Surrogate-model predictions

compound; theory; remark; work of separation [J/m²]
RuAl(110) coating on α-cristobalite-type SiO2(001); surrogate r²SCAN+rVV10; this method failed a lab check: a work of adhesion's change between two substrates; 1.9
cubic Ir(111) with a hexagonal Nd(0001) overlayer; surrogate r²SCAN+rVV10; -; 4.3
R32 Ni3Se2(10-11) on I-42d AgGaSe2(101); surrogate r²SCAN+rVV10; this method failed a lab check: work of separation; 0.6
tetragonal CdGeAs2(110) with a TiSi2(010) (Fddd) overlayer; surrogate r²SCAN+rVV10; this method failed a lab check: work of separation; 1.6
P63/mmc Mg(10-10) on Pnma TiB(001); surrogate r²SCAN+rVV10; -; 2.8
tetragonal AgAlSe2(103) with a cubic Fe(110) overlayer; surrogate r²SCAN+rVV10; this method failed a lab check: work of separation; 2
zinc-blende AlSb(110) with a hexagonal Cd(10-11) overlayer; surrogate r²SCAN+rVV10; this method failed a lab check: work of separation; 0.9
Sb(0001) coating on LaInO3(001); surrogate r²SCAN+rVV10; this method failed a lab check: a work of adhesion's change between two substrates; 0.5
hexagonal LaSeF(10-10) with a cubic YPt3(110) overlayer; surrogate r²SCAN+rVV10; this method failed a lab check: work of separation; 1.3
orthorhombic Ta3N5(001) with a hexagonal InGaO3(10-10) overlayer; surrogate r²SCAN+rVV10; -; 1.3
Fm-3m KI(110) on I4/mmm Sr4As2O(001); surrogate r²SCAN+rVV10; -; 0.3
bcc Ta(111) with a tetragonal FePt(101) overlayer; surrogate r²SCAN+rVV10; -; 4.4